Estimated by a model fitted to DFT

ML-predicted hybrid DFT (HSE06) gives a defect pair of a substitutional Se impurity and a vanadium interstitial in Si (silicon) (remark: shallow levels aren't counted) a transition level above valence band (+1/0) of 0.97 eV. surrogate hybrid DFT (HSE06) gives the H_i-K_i complex in Ge (germanium) (remark: shallow levels aren't counted) a transition level above valence band (+2/0) of 0.04 eV. estimated hybrid DFT (HSE06) gives Ga on N's site next to Li on Ga's site in wurtzite GaN (space group P63mc) (remark: shallow levels aren't counted) a transition level above valence band (0/-1) of 2.6 eV. ML-DFT (r2SCAN) predicts that Ta migration by the interstitial mechanism in HfSiO4 (space group I41/amd) (zircon-type, charge +1) has a migration barrier of 1.01 eV. ML-hybrid DFT (HSE06) predicts that the Nb_Hf-Ta_Hf complex in monoclinic hafnium oxide (space group P21/c) has a binding energy (positive if they attract) (Nb_Hf(-1) + Ta_Hf(+1) → Nb_Hf–Ta_Hf(0)) of 0.33 eV. ML-estimated hybrid DFT (HSE06) gives the C_O-Sc_Mg complex in MgO (magnesium oxide) a binding energy (positive if they attract) (Fermi level at mid-gap) of 0.8 eV. ML-predicted DFT (r2SCAN) predicts that vacancy-mediated Br diffusion on the O sublattice in ZnO (zinc oxide) (q=+3) has a migration barrier of 1.65 eV. surrogate hybrid DFT (HSE06) predicts that the Nb_Zr-Sn_Si complex in tetragonal ZrSiO4 (zirconium silicate) (space group I41/amd) has a binding energy (positive if they attract) (Fermi level at mid-gap) of 0.19 eV. ML-predicted hybrid DFT (HSE06) predicts that the Ga_As-F_i complex in GaAs (gallium arsenide) has a binding energy (positive if they attract) (Ga_As(-1) + F_i(-1) → Ga_As–F_i(-2)) of 0.1 eV. estimated hybrid DFT (HSE06) predicts that the As_Si-Te_C complex in 4H-silicon carbide has a binding energy (positive if they attract) (Fermi level at the conduction band's bottom) of 0.55 eV. surrogate hybrid DFT (HSE06) gives C migration by the interstitial mechanism in ZrO2 (space group P42/nmc) (tetragonal, charge +2) a migration barrier of 1.32 eV. ML-estimated hybrid DFT (HSE06) gives B on C's site next to interstitial O in C (space group Fd-3m) (remark: shallow levels aren't counted) a transition level above valence band (-1/-3) of 5.12 eV. estimated DFT (r2SCAN) gives vacancy-mediated Fe diffusion on the Sn sublattice in rutile tin dioxide (q=0) a migration barrier of 3.22 eV. surrogate hybrid DFT (HSE06) gives Ag on In's site next to a vacancy of In in zinc-blende InP (space group F-43m) (remark: shallow levels aren't counted) a transition level above valence band (-1/-2) of 0.87 eV. surrogate hybrid DFT (HSE06) gives migration of the N interstitial in bixbyite yttrium oxide (q=+3) a migration barrier of 1.06 eV. estimated hybrid DFT (HSE06) gives a defect pair of substitutional Zr on the Al site and a vanadium interstitial in rhombohedral lanthanum aluminate (remark: shallow levels aren't counted) a transition level above valence band (+3/+2) of 3.15 eV. estimated hybrid DFT (HSE06) gives the Fe_Al-Va_O complex in alpha-alumina a binding energy (positive if they attract) (between neutral defects) of 1.69 eV. surrogate DFT (r2SCAN) predicts that migration of the Mn interstitial in AlN (aluminum nitride) (q=+1) has a migration barrier of 2.59 eV. surrogate hybrid DFT (HSE06) gives the Lu_B-N_B complex in hexagonal boron nitride a binding energy (positive if they attract) (Lu_B(0) + N_B(-1) → Lu_B–N_B(-1)) of 2.25 eV. ML-estimated hybrid DFT (HSE06) gives vacancy-mediated Fe diffusion on the Be sublattice in wurtzite beryllium oxide (q=-2) a migration barrier of 2.13 eV. surrogate hybrid DFT (HSE06) gives the B_Mo-Cl_S complex in 2H-molybdenum disulfide (space group P63/mmc) a binding energy (positive if they attract) (between neutral defects) of 1.85 eV. ML-hybrid DFT (HSE06) predicts that a vacancy of Al next to interstitial H in zinc-blende AlAs (space group F-43m) has a binding energy (positive if they attract) (v_Al(0) + H_i(+1) → v_Al–H_i(+1)) of 1.26 eV. surrogate hybrid DFT (HSE06) gives Co migration by the interstitial mechanism in Si2N2O (space group Cmc21) (orthorhombic, charge -1) a migration barrier of 0.57 eV. ML-estimated hybrid DFT (HSE06) gives the Be_In-H_i complex in bixbyite indium oxide (space group Ia-3) a binding energy (positive if they attract) (between neutral defects) of 2.57 eV. ML-hybrid DFT (HSE06) predicts that Lu on Si's site next to Zr on Si's site in α-quartz SiO2 (space group P3221) has a binding energy (positive if they attract) (Lu_Si(0) + Zr_Si(0) → Lu_Si–Zr_Si(0)) of 0.37 eV. estimated DFT (r2SCAN) predicts that migration of the As interstitial in α-quartz germanium dioxide (q=+1) has a migration barrier of 0.94 eV. ML-estimated DFT (r2SCAN) gives migration of the Y interstitial in cuprite cuprous oxide (q=+3) a migration barrier of 0.63 eV. ML-estimated hybrid DFT (HSE06) predicts that B on Ge's site next to interstitial Ni in zinc-blende SiGe (space group F-43m) (an ordered alloy) has a binding energy (positive if they attract) (between neutral defects) of 0.59 eV. estimated hybrid DFT (HSE06) predicts that In on Ga's site next to interstitial Ni in beta-Ga2O3 (space group C2/m) (remark: shallow levels aren't counted) has a transition level above valence band (+1/0) of 3.22 eV. ML-DFT (r2SCAN) gives Mg migration by the vacancy mechanism in Au (space group Fm-3m) (fcc, on Au's site, paired with a vacancy of Au) a migration barrier of 0.62 eV. estimated DFT (r2SCAN) gives Y migration by the interstitial mechanism in InGaAs2 (space group P-4m2) (ordered zinc-blende, charge +3) a migration barrier of 1.42 eV.